Surrogate-model predictions

[ML-estimated r²SCAN+rVV10] hexagonal Cr2AlC(0001)/cubic LaS(100): work of separation = 2.14 J/m²
[ML-estimated r²SCAN+rVV10] rhombohedral PdCoO2(01-12)/monoclinic Pt3Si(110): work of separation = 2.21 J/m²
[ML-estimated r²SCAN+rVV10] Zr(0001) on Ca-ended CaTiO3(010) (orthorhombic perovskite structure) (remark: this method failed a lab check: a work of adhesion's change between two substrates): work of separation = 1.7 J/m²
[ML-estimated r²SCAN+rVV10] α-Ga(100)/hexagonal SrAgP(0001) (remark: this method failed a lab check: work of separation): work of separation = 1.09 J/m²
[ML-estimated r²SCAN+rVV10] cubic LaTe(100)/hexagonal HfB2(0001): work of separation = 2.64 J/m²
[ML-estimated r²SCAN+rVV10] F-43m InAs(100) on F-43m AlSb(100): work of separation = 1.97 J/m²
[ML-estimated r²SCAN+rVV10] tetragonal TiAlN2(001) [rock salt (100)]/cubic ScAl3(110): work of separation = 2.17 J/m²
[ML-estimated r²SCAN+rVV10] Pm-3m RuAl(100) on Fm-3m ErAs(100): work of separation = 4.03 J/m²
[ML-estimated r²SCAN+rVV10] hexagonal TiSe(10-10)/hexagonal Be(0001): work of separation = 1.15 J/m²
[ML-estimated r²SCAN+rVV10] Pnnm Zr2Se(100) on Pnma Na2S5(011) (remark: this method failed a lab check: work of separation): work of separation = 1.96 J/m²
[ML-estimated r²SCAN+rVV10] Pnma Ru4Si3(010) on P312 SrGeTeO6(11-20) (remark: this method failed a lab check: work of separation): work of separation = 2.21 J/m²
[ML-estimated r²SCAN+rVV10] hexagonal PdTe(0001)/orthorhombic PtSi(101): work of separation = 2.55 J/m²
[ML-estimated r²SCAN+rVV10] rutile IrO2(100)/orthorhombic LaGaO3(001) (remark: this method failed a lab check: work of separation): work of separation = 3.11 J/m²
[ML-estimated r²SCAN+rVV10] cubic SrPd2(110)/cubic ScSe(100): work of separation = 1.73 J/m²
[ML-estimated r²SCAN+rVV10] tetragonal Mo5Si3(101)/fcc Pd(111): work of separation = 4.68 J/m²
[ML-estimated r²SCAN+rVV10] tetragonal Pd4Se(001)/cubic Sr3SnO(110): work of separation = 2.28 J/m²
[ML-estimated r²SCAN+rVV10] tetragonal YSi2(001)/C15 ZrW2(110): work of separation = 4.25 J/m²
[ML-estimated r²SCAN+rVV10] R-3m Bi(0001) on I4/mmm Sm2O2Te(103) (remark: this method failed a lab check: work of separation): work of separation = 0.39 J/m²
[ML-estimated r²SCAN+rVV10] Immm Nb3B4(001) on I4/mmm TaNi2(110): work of separation = 4.5 J/m²
[ML-estimated r²SCAN+rVV10] cubic ZrRu(111)/rhombohedral Ti2O3(0001): work of separation = 2.61 J/m²
[ML-estimated r²SCAN+rVV10] tetragonal W5Si3(101)/monoclinic MoO2(10-1): work of separation = 2.8 J/m²
[ML-estimated r²SCAN+rVV10] orthorhombic Ca3SiO(100)/cubic ZnS(110): work of separation = 1.34 J/m²
[ML-estimated r²SCAN+rVV10] trigonal IrGe4(10-11)/orthorhombic RuSb2(010) (remark: this method failed a lab check: work of separation): work of separation = 1.72 J/m²
[ML-estimated r²SCAN+rVV10] C15 MgCu2(111)/trigonal Ti2O(0001): work of separation = 4.12 J/m²